Surrogate-model predictions

Within ML-predicted DFT-HSE06, In on Ga's site next to Li on Ga's site in beta-Ga2O3 (C2/m) is found to have an association energy (positive if bound) for Fermi level at the host's own trapped hole's level of 0.09 eV.
Diffusion of interstitial phosphorus in corundum Al₂O₃ (q=+3) was studied in ML-predicted DFT-r2SCAN, where its migration barrier equals 2.78 eV.
Within estimated DFT-HSE06, lithium replacing tin complexed with gallium replacing tin (Li_{Sn}–Ga_{Sn}) in rutile SnO₂ is found to have an association energy (positive if bound) for Ga_{Sn}′ + Li_{Sn}× ⇌ (Ga_{Sn}-Li_{Sn})′ of 0.83 eV.
A germanium antisite on the oxygen site complexed with barium replacing germanium (Ge_{O}–Ba_{Ge}) in rutile GeO₂ was studied in ML-DFT-HSE06, where its association energy (positive if bound) for Ba_{Ge}• + Ge_{O}•••• ⇌ (Ba_{Ge}-Ge_{O})••••• equals 5.64 eV.